Estimated by a model fitted to DFT

{"formula": "Mo3B2(110) on Ta3B2(110)", "xc": "ML-estimated r2SCAN+rVV10", "ideal work of separation [J m-2]": 7.79}
{"formula": "Fm-3m Au(111) on Pm-3m TmIn3(100)", "xc": "ML-estimated r2SCAN+rVV10", "ideal work of separation [J m-2]": 2.34}
{"formula": "Cu(110) on Hf5Te4(100)", "xc": "ML-estimated r2SCAN+rVV10", "ideal work of separation [J m-2]": 1.32}
{"formula": "Pd2Si(11-21) on Dy(10-10)", "xc": "ML-estimated r2SCAN+rVV10", "ideal work of separation [J m-2]": 3.15}
{"formula": "tetragonal BaTiO3(100) on CaGa2As2(10-14)", "xc": "ML-estimated r2SCAN+rVV10", "ideal work of separation [J m-2]": 1.14}
{"formula": "ScSi(010) on ZrSi2(021)", "xc": "ML-estimated r2SCAN+rVV10", "ideal work of separation [J m-2]": 2.14}
{"formula": "AuSn(0001) on Ba4Sb2O(001)", "xc": "ML-estimated r2SCAN+rVV10", "remark": "this method failed a lab check: work of separation", "ideal work of separation [J m-2]": 1.45}
{"formula": "TaO2(101) on YZn(110)", "xc": "ML-estimated r2SCAN+rVV10", "ideal work of separation [J m-2]": 2.12}